To the reader: each result here is what a machine-learned model estimates the named functional would give, not a calculation or measurement. Some random noise has been added.

The predicted pairwise binding energy for a pair of adjacent defects in In0.5Ga0.5As, with In and Ga in alternate (001) planes (the real alloy is mostly random) comprising Be occupying one Ga site and Fe at an interstitial site (remark: all defects neutral), using ML-HSE06, is about 1.3 eV.
For Br substituting for O immediately neighbouring one B atom in an interstitial position in quartz-type GeO2, ML-HSE06 gives the neutral-pair binding energy as about -0.42 eV.
Based on ML-HSE06, the pair stabilization energy (energy saved by combining two neutral defects into a neutral complex) for GaAs containing C substituting for As and Cr on the Ga sublattice as nearest neighbours is estimated at 0.4 eV.
Checked the ML-HSE06 binding energy (cost of moving the two defects far apart, all species neutral) for the 1NN complex of the V_Ge defect with the Mg_Ge substitutional defect in GeO2 (P3121) and got 3.4 eV.
If you need the complex binding energy (sum of the two neutral formation energies minus that of the neutral pair) for an extra Li atom on the monolayer with Be occupying one Mo site as its nearest neighbour in monolayer MoSe2, ML-HSE06 gives 2.0 eV.
Applied to 4H-SiC containing Mg occupying one Si site and Ni occupying one Si site as nearest neighbours (remark: all defects neutral), ML-HSE06 gives the pairwise binding energy as 0.3 eV.
With ML-HSE06, the binding energy (separated minus paired, all defects neutral) for a pair of adjacent defects in monolayer WS2 comprising the Si-on-W substitution and N occupying one S site is about 0.69 eV.
Applied to the 1NN complex of F at an interstitial site with the Zr interstitial in wurtzite GaN, ML-HSE06 gives the pair stabilization energy (energy saved by combining two neutral defects into a neutral complex) as about 4.1 eV.
Entry for the Cl adatom in the first coordination shell of an added W atom on top of the layer in monolayer MoSe2 (remark: all defects neutral): ML-HSE06 defect-defect binding energy = 2.3 eV.
Question: For MgO (Fm-3m) with one Sc atom in an interstitial position sitting right next to a single As atom replacing O (remark: all defects neutral), what is the defect-defect binding energy in ML-HSE06? Answer: about 6.8 eV.
With ML-HSE06, the pair binding energy (neutral charge states, negative if unbound) for a single Ta interstitial adjacent to an interstitial Cu atom in BN (P63/mmc) is 1.61 eV.
For a system consisting of the Fe_B substitutional defect immediately neighbouring Hf substituting for B in BN (F-43m), the ML-HSE06 neutral-pair binding energy (positive when the pair is more stable than its separate neutral parts) is 0.2 eV.
Entry for GaN with one H atom in place of a host N atom sitting right next to the Sb-on-N substitution: ML-HSE06 pairing energy (isolated neutral defects minus neutral pair, positive if bound) = 0.83 eV.
Based on ML-HSE06, the binding energy (drop in energy from two distant neutral defects to one neutral pair) for the H interstitial and P on the Ga sublattice side by side in zinc-blende GaAs is estimated at 1.6 eV.
Entry for substitutional Re on the W site as a nearest neighbour of an adsorbed O atom in monolayer WSe2: ML-HSE06 neutral-state binding energy = about 0.9 eV.
We consider zinc-blende BAs in which a vacancy on the As sublattice has captured an interstitial Cl atom, for which the ML-HSE06 neutral-state binding energy is 6.7 eV.
Question: For Ta at an interstitial site immediately neighbouring the C interstitial in zinc-blende GaAs, what is the neutral complex binding energy in ML-HSE06? Answer: 3.0 eV.
